* Li₈SiO₆ (space group P6₃cm): ML-r²SCAN (remark: without LO-TO splitting) top optical phonon 929 cm-1
* amorphous Si61P34Zr5 oxide: ML-r²SCAN+rVV10 (remark: a learned potential made the glass) Young's modulus 61 GPa